Estimated by a model fitted to DFT

| compound | method | remark | work of separation [J/m²] |
|---|---|---|---|
| P4/nmm HfSiS(001) on I4/mcm Nb5Ge3(110) | ML-predicted r²SCAN+rVV10 | - | 1.94 |
| I41/amd SrCu2O2(101) on R-3m BaTiF6(11-20) | ML-predicted r²SCAN+rVV10 | - | 0.61 |
| Cu3Al(100) grown on Si2N2O(010) | ML-predicted r²SCAN+rVV10 | this method failed a lab check: work of separation | 1.98 |
| I4/mmm Hf3Te2(001) on R-3c LaCuO3(10-14) | ML-predicted r²SCAN+rVV10 | - | 1.38 |
| interface between Ir(111) and YB-terminated YB2(11−21) (aluminium diboride type) | ML-predicted r²SCAN+rVV10 | this method has passed no lab check, and failed one on pairs that react | 4.56 |
| TiAlN2(110) [rock salt (100)] grown on hexagonal CuAlO2(10-10) | ML-predicted r²SCAN+rVV10 | this method failed a lab check: work of separation | 1.57 |
| WB(112) grown on 1T'-MoTe2(001) | ML-predicted r²SCAN+rVV10 | - | 1.02 |
| Fe3Al2Si4(010) grown on rhombohedral InSe(0001) | ML-predicted r²SCAN+rVV10 | this method failed a lab check: work of separation | 1.09 |